Output of a DFT surrogate for real and hypothetical materials (not first-principles results)

CsTa2 (I4/mmm) / ML-r2SCAN, from the Fermi surface / mean intraband plasma frequency 3.55 eV